## Rb<sub>2</sub>Si<sub>2</sub>BiSb [P3m1]
ML-r²SCAN+rVV10 results
valence-band hole effective mass within the ab plane: 0.57 m_e